Estimated by a model fitted to DFT

Compound; Symmetry; System; Functional; Remark; Result
cubic diamond (carbon); -; B-vacancy complex; surrogate DFT-HSE06; shallow levels aren't counted; (0/+1) thermodynamic transition level above the valence band edge 0.94 eV
monoclinic zirconia; P2_1/c, monoclinic; complex formed by the Co interstitial and a Mg-for-Zr substitution; ML-DFT-HSE06; shallow levels aren't counted; (0/+1) thermodynamic transition level above the valence band edge 1.83 eV
cubic calcium fluoride; -; complex formed by a Ca interstitial and a Cu-for-Ca substitution; ML-predicted DFT-HSE06; -; binding energy of the complex for (Cu_Ca–Ca_i) (q = -2) from Cu_Ca (q = -3) + Ca_i (q = +1) (positive means attraction) 3.18 eV
LaAlO3; R-3c; H migration by the interstitial mechanism, rhombohedral, charge +1; ML-estimated DFT-r2SCAN; -; migration barrier 0.46 eV